According to ML-r²SCAN, the (11-20) Y2Fe3Ru surface [R-3m] has an E_surf of 1.75 J m-2.